Output of a DFT surrogate for materials that may not exist:

ML-r2SCAN+rVV10 run on orthorhombic OsSb2(010) on a cubic YPtSb(100) substrate (remark: this method failed a lab check) finished: work of interfacial separation = 1.61 J/m²
ML-r2SCAN+rVV10 run on Pm-3m ScRh3(110) on Fd-3m Si(110) (remark: this method failed a lab check) finished: work of interfacial separation = 4.80 J/m²